Machine-learning estimates, not calculations

formula & functional & remark & interface separation energy [J/m^2] \\
\hline
Ba$_{3}$SnO (100) [Pm-3m]/NaLuS$_{2}$ (10-14) [R-3m] & ML-predicted r²SCAN+rVV10 & this method failed a lab check: work of separation & 1.08 \\
Ni$_{3}$P (110) [I-4]/Ag (100) [Fm-3m] & ML-predicted r²SCAN+rVV10 & - & 2.06 \\